# Values estimated by a neural network for real and hypothetical materials

Calculations on the Rh$_2$Si/gallium nitride (000$\bar{1}$) interface with ML-r2SCAN yield an interface energy of 1.8 J/m².

With ML-r2SCAN+rVV10, we obtain for chromium germanium telluride (0001) with a magnesium tetraboride (001) overlayer (remark: this method failed a lab check) a work of separation of 0.8 J/m².